According to ML-r²SCAN, the a-SiO2/a-HfO2 interface with Ra–Al oxide interlayer (cation ratio 75:25) (remark: a learned potential made the glass; this method failed a lab check; the HfO2 is largely crystalline) has a Vt shift of -0.882 V.
According to ML-r²SCAN, amorphous SiO2/HfO2 with an oxide layer of 75% Sc and 25% Tl (remark: a learned potential made the glass; this method failed a lab check; the HfO2 is largely crystalline) has a Vt shift of -0.397 V.
At the ML-r²SCAN level, a stack with Nd oxide between amorphous SiO2 and amorphous HfO2 (remark: a learned potential made the glass; this method failed a lab check; the HfO2 is largely crystalline) shows a Vt shift of -0.574 V.
According to ML-r²SCAN, amorphous SiO2/HfO2 with an oxide layer of 75% Ra and 25% Ge (remark: a learned potential made the glass; this method failed a lab check; the HfO2 is largely crystalline) has a Vt shift of -1.008 V.
At the ML-r²SCAN level, the a-SiO2/a-HfO2 interface with Al–Ti oxide interlayer (cation ratio 75:25) (remark: a learned potential made the glass; this method failed a lab check; the HfO2 is largely crystalline) shows a Vt shift of 0.170 V.
At the ML-r²SCAN level, the a-SiO2/a-HfO2 interface with Ce–Dy oxide interlayer (cation ratio 50:50) (remark: a learned potential made the glass; this method failed a lab check; the HfO2 is largely crystalline) shows a Vt shift of -0.445 V.
At the ML-r²SCAN level, the a-SiO2/a-HfO2 interface with Ti–Ac oxide interlayer (cation ratio 75:25) (remark: a learned potential made the glass; this method failed a lab check; the HfO2 is largely crystalline) shows a Vt shift of -0.238 V.
At the ML-r²SCAN level, the a-SiO2/a-HfO2 interface with Tc–Zr oxide interlayer (cation ratio 50:50) (remark: a learned potential made the glass; this method failed a lab check; the HfO2 is largely crystalline) shows a Vt shift of -0.204 V.
According to ML-r²SCAN, the a-SiO2/a-HfO2 interface with La–Ga oxide interlayer (cation ratio 50:50) (remark: a learned potential made the glass; this method failed a lab check; the HfO2 is largely crystalline) has a Vt shift of -0.363 V.
According to ML-r²SCAN, the a-SiO2/a-HfO2 interface with Te–Al oxide interlayer (cation ratio 75:25) (remark: a learned potential made the glass; this method failed a lab check; the HfO2 is largely crystalline) has a Vt shift of -0.661 V.
At the ML-r²SCAN level, the a-SiO2/a-HfO2 interface with Sr–V oxide interlayer (cation ratio 50:50) (remark: a learned potential made the glass; this method failed a lab check; the HfO2 is largely crystalline) shows a Vt shift of -0.622 V.
At the ML-r²SCAN level, the a-SiO2/a-HfO2 interface with Be–Po oxide interlayer (cation ratio 75:25) (remark: a learned potential made the glass; this method failed a lab check; the HfO2 is largely crystalline) shows a Vt shift of -0.409 V.